Output of a DFT surrogate for materials that may not exist

[ML-r2SCAN+rVV10 with HSE06 band edges] KCl(001) (rock salt structure)–Zr(0001) interface: Ec − EF at the interface = 1.55 eV
[ML-r2SCAN+rVV10] Fe(110) on V-ended V2AlC(0001) (211 MAX structure) (remark: this method failed a lab check): work of separation W_sep = 5.27 J/m²
[an ML model of the study of adsorption in HSE06 (starting from r2SCAN's structures)] (101̄) CuAuSe₄ surface (P2/c): adsorption energy E_ads of NH₃ calculated with the HSE06 hybrid functional = -0.64 eV
[ML-r2SCAN+rVV10] amorphous Si49Co38Hf13 oxide (remark: a learned potential made the glass): mass density ρm = 4.10 g/cm3
[ML-r2SCAN with HSE06 band edges] AuPb₂ on a GaN(0001̄) substrate (remark: this method failed a lab check): Ec − EF at the interface = 2.10 eV
[ML-r2SCAN] Zr (P6/mmm), dilute Cu solute: solution enthalpy referenced to the pure solute element = 0.56 eV
[ML-r2SCAN] Si₀.₇₅Y₀.₂₂Al₀.₀₃O₁.₂₂₈N₀.₄₃₁ glass (remark: a learned potential made the glass): ΔE_form = -2.56 eV atom⁻¹
[ML-HSE06, on the structure from r2SCAN] BNb₃O₆ (R3̄): ion-clamped dielectric constant from the HSE06 hybrid functional = 6.81